Values estimated by a neural network for materials that may not exist (not first-principles results).

When potassium tetraperoxoniobate (K3Nb(O2)4) in I-42m, No. 121 is calculated with ML-r2SCAN, the static dielectric constant is 10.